# ML estimates for real and hypothetical materials (not calculations)

the ZrSi–ZnSe(110) interface was studied in ML-r2SCAN meta-GGA, where its specific interface energy γ_i equals 0.20 J/m².